LiCuCdGeSe4 in I-4 (T/K = 300) was studied in ML-r²SCAN+rVV10, where its 100 × τ_4ph⁻¹/τ_total⁻¹ for heat-carrying modes equals 17.7.
AgZn2InS4 in I-42m was studied in ML-r²SCAN+rVV10 and r²SCAN, where its vibrational frequency with the highest IR intensity equals 272 cm^-1.
Within ML-r²SCAN, Cu2ZnSiSbSe3 in Cm is found to have an average speed of sound of 2.48 km/s.
Within ML-r²SCAN, La2Ag4GaIn3 in P-4m2 is found to have a D(EF) of 0.596 per eV per atom.
Sr2Ru in R-3m was studied in ML-r²SCAN+rVV10, where its imaginary permittivity ε″ at 633 nm equals 11.1.
CuAlBr3 in P21/m was studied in ML-r²SCAN+rVV10 and r²SCAN, where its e⁻ polaron binding energy equals 38 meV.
Pd3Bi2Sb in Cmcm was studied in ML-r²SCAN (remark: probably metallic, and in good metals electrons carry most of the heat), where its minimum phonon thermal conductivity equals 0.478 W/m·K.
Within ML-r²SCAN with spin–orbit coupling, FrAg3Mg4F12 in Cm is found to have a coefficient α of the linear-in-k spin splitting in the conduction band of 0.0536 eV Å.